Properties predicted by machine learning for possibly hypothetical materials

[ML-HSE06] elpasolite-type AgKCs2F6: estimated band gap = 2.98 eV
[ML-GW (G0W0@r2SCAN)] ThHf4Cs2Te2I20 (No. 13): estimated band gap = 2.37 eV
[ML-HSE06] Al2Ag2Se3S (No. 5): estimated band gap = 2.53 eV
[ML-HSE06] Sr2ZnTaO5F (Pc): estimated band gap = 5.43 eV
[ML-DD-r2SCANH with spin-orbit coupling] ZnAgLiF6 (No. 43): estimated band gap = 4.07 eV
[ML-HSE06] Li2RbAsSe4 (No. 121): estimated band gap = 1.95 eV
[ML-HSE06] Zn2Ru3O8 (Pmn21): estimated band gap = 1.54 eV
[ML-HSE06] In2CuF8 (No. 12): estimated band gap = 4.43 eV
[ML-HSE06] HfCs2Te3O12 (No. 166): estimated band gap = 3.48 eV
[ML-HSE06] HgCdZnTiSe4 (No. 9): estimated band gap = 1.68 eV
[ML-HSEsol] GaScO (No. 14): estimated band gap = 0.00 eV
[ML-HSE06] Sn3TeSe8 (No. 166): estimated band gap = 0.26 eV